A B substitutional (B(Si)) in Si (space group Cmcm, no. 63) (under the most favorable growth conditions for the defect) was studied in ML-r2SCAN with HSE06 band edges (remark: further charges may be stable), where its formation energy (EF = Eg/2) equals 0.65 eV.